Surrogate-model predictions

Task: estimate the estimated r2SCAN+rVV10 result for Pt3Si(110) on top of MgAu(111).
Answer: interface separation energy 2.6 J m-2

Q: What does estimated r2SCAN+rVV10 give for Sn(110) on top of Cu3Au(110)?
A: The interface separation energy is 2.1 J m-2.

Task: estimate the estimated r2SCAN+rVV10 result for WTe2(001) on top of Ta5Si3(101).
Answer: interface separation energy 1.5 J m-2

Q: What does estimated r2SCAN+rVV10 give for FeRh(100) on top of TaN(11-20) [P-6m2]?
A: The interface separation energy is 4.5 J m-2.